According to ML-r²SCAN, B7O3N5 [P-6m2] has an electron effective mass m* of 0.71 m_e.